Values estimated by a neural network for materials that may not exist (not simulated directly)

When Be18Al3CrO24 [P-31m] is calculated with ML-r2SCAN+U (remark: without LO-TO splitting), the ω_max(Γ) is 1005 cm⁻¹.
We ran ML-r2SCAN+rVV10 on trigonal Hg4Po3Te [P3121, #152] (remark: without LO-TO splitting) and found that its ω_max(Γ) is 141 cm⁻¹.
We ran ML-r2SCAN+U on LiMn2O4 [C2/m] (remark: without LO-TO splitting) and found that its ω_max(Γ) is 665 cm⁻¹.
We ran ML-DFT (r2SCAN) on tetragonal CuGaOS [P4/nmm, #129] (remark: without LO-TO splitting) and found that its ω_max(Γ) is 596 cm⁻¹.